Estimated by a model fitted to DFT

bixbyite In2O3, Al_In substitutional defect directly beside Y on the In sublattice by surrogate HSE06 → binding energy with pair and constituents neutral 0.05 eV
β-Ga2O3, complex of a K atom at an interstitial site and a Li_i interstitial by surrogate HSE06 → stabilization energy of the pair in K_i(+1) + Li_i(+1) → K_i–Li_i(+2) -0.19 eV
polar orthorhombic HfO2 in Pca21, nearest-neighbor pair of niobium substituting for hafnium and fluorine substituting for oxygen by estimated HSE06 → binding energy of the neutral pair 1.42 eV
zinc-blende InP, Al on the In site paired with a N interstitial by estimated HSE06 → equilibrium binding energy at mid-gap 0.41 eV
α-quartz SiO2 in P3221, B in place of one Si atom paired with a Si vacancy by ML-predicted HSE06 → neutral complex dissociation energy 1.58 eV
alpha-BeO, C on Be's site next to S on O's site by ML-estimated HSE06 → E_B (neutral) 1.74 eV
α-Al2O3 in R-3c, Fe on Al's site next to interstitial O by ML-HSE06 → binding energy for all-neutral constituents 0.47 eV
diamond cubic Si, substitutional zinc on the silicon sublattice paired with a K_i interstitial by surrogate HSE06 → pair binding energy at total charge -1 1.08 eV
3C-SiC in F-43m, B_C-Sc_Si complex by ML-HSE06 → stabilization energy of the pair in B_C(+1) + Sc_Si(0) → B_C–Sc_Si(+1) 1.43 eV
diamond, complex of Si in place of one C atom and a N_i interstitial by estimated HSE06 → complex binding energy with E_F at mid-gap 0.29 eV
zinc-blende CdTe, Sc_Cd-Sn_Cd pair by ML-HSE06 → pair binding energy (Sc_Cd(+1) + Sn_Cd(+2) → Sc_Cd–Sn_Cd(+3)) -0.46 eV
CuAu-type InGaAs2, copper at a gallium site paired with a V_As vacancy, an ordered alloy by ML-predicted HSE06 → binding energy (positive if they attract) (Cu_Ga(-2) + v_As(+1) → Cu_Ga–v_As(-1)) 1.07 eV